Surrogate-model predictions

c-Si, interstitial F next to interstitial Si | ML-HSE06 | binding energy with the Fermi level at the conduction band's bottom: 1.61 eV
monoclinic HfO2, interstitial Cu next to interstitial H | ML-estimated HSE06 | association energy for Cu_i(+2) + H_i(+1) → Cu_i–H_i(+3): -0.32 eV